Estimates, from a fitted model

For each compound: ML-estimated θ_D [K]; ML-estimated melting temperature T_m [K]; ML-estimated ΔH_f [eV/at.]; ML-estimated polycrystalline bulk modulus [GPa]
Ag0.6Bi0.4 is 140, 740, 0.04, 64
LaNi2P0.67Ge1.33 is 330, 1631, -0.81, 116
SbAu2 is 170, 878, -0.02, 105
Rb2Se3As3 is 150, 756, -0.62, 15.1
KPtC2 is 240, 1215, 0.03, 44.7
Ta0.6Ru1.4 is 350, 2266, -0.23, 285
YbPrGe2 is 250, 1679, -0.89, 70
Nb0.86B2Mo0.14 is 840, 3131, -0.69, 290
TiAlN is 760, 2274, -1.31, 169
Si3Mo4.5Se0.5 is 500, 2171, -0.40, 217
In2P3H7Co6O6 is 380, 1014, -0.90, 81
LuSiCu4 is 330, 1409, -0.36, 123
BaCdNi is 160, 853, -0.17, 33.0
Sn4B3Pd7 is 240, 1195, -0.41, 138
HoPt2Ga2 (I4/mmm, #139) is 200, 1578, -0.96, 142
TiNi2 is 440, 1535, -0.37, 184